Estimates for ideal, clean interfaces

With ML-predicted r²SCAN+rVV10, we obtain for magnesium(0001) [P6₃/mmc] grown on zinc germanium nitride (100) [Pna2₁] (remark: this method failed a lab check: work of separation) a work of separation of 2.09 J/m². With ML-predicted r²SCAN+rVV10, we obtain for P-6m2 WC(10-11) on P-3m1 SnSe2(0001) (remark: this method failed a lab check: work of separation) a work of separation of 2.49 J/m². Calculations on niobium(110) on a Mg-terminated potassium magnesium fluoride (001) (cubic perovskite type) substrate with ML-predicted r²SCAN+rVV10 (remark: this method failed a lab check: a work of adhesion's change between two substrates) yield a work of separation of 0.61 J/m². Calculations on Pm-3m TmAu(111) on P-3m1 SrMg2Bi2(10-11) with ML-predicted r²SCAN+rVV10 (remark: this method failed a lab check: work of separation) yield a work of separation of 1.39 J/m². With ML-predicted r²SCAN+rVV10, we obtain for titanium trialuminide (101) [I4/mmm] grown on tantalum arsenide (001) [I4₁md] a work of separation of 4.42 J/m². With ML-predicted r²SCAN+rVV10, we obtain for LaPd₃(110) [Pm-3m] grown on trititanium aluminide (20-21) [P6₃/mmc] a work of separation of 3.81 J/m². With ML-predicted r²SCAN+rVV10, we obtain for platinum(110) [Fm-3m] grown on VTc(100) [Pm-3m] a work of separation of 5.94 J/m². Calculations on R-3m SnSb2Te4(0001) on I-42d CaGeN2(001) with ML-predicted r²SCAN+rVV10 yield a work of separation of 0.61 J/m². Calculations on hafnium carbide (100) [Fm-3m] grown on iridium trifluoride (10-11) [R-3c] with ML-predicted r²SCAN+rVV10 (remark: this method failed a lab check: work of separation) yield a work of separation of 2.67 J/m². With ML-predicted r²SCAN+rVV10, we obtain for yttrium monosilicide (111) [Cmcm] grown on RbLaSe₂(10-14) [R-3m] (remark: this method failed a lab check: work of separation) a work of separation of 0.89 J/m². With ML-predicted r²SCAN+rVV10, we obtain for strontium(0001) [P6₃/mmc] grown on LaZn(110) [Pm-3m] a work of separation of 1.1 J/m². Calculations on chromium(100) [Im-3m] grown on hafnium(0001) [P6₃/mmc] with ML-predicted r²SCAN+rVV10 yield a work of separation of 3.35 J/m². With ML-predicted r²SCAN+rVV10, we obtain for cobalt distannide (100) [I4/mcm] grown on magnesium diboride (10-10) [P6/mmm] a work of separation of 1.94 J/m². Calculations on TmIn₃(111) [Pm-3m] grown on copper indium sulfide (101) [I-42d] with ML-predicted r²SCAN+rVV10 (remark: this method failed a lab check: work of separation) yield a work of separation of 1.24 J/m². With ML-predicted r²SCAN+rVV10, we obtain for P42/mnm RuO2(110) on P-4m2 InGaSb2(100) [zincblende (110)] (remark: this method failed a lab check: work of separation) a work of separation of 1.44 J/m². Calculations on Fm-3m LiI(110) on Pm-3m CsPbBr3(110) with ML-predicted r²SCAN+rVV10 yield a work of separation of 0.3 J/m².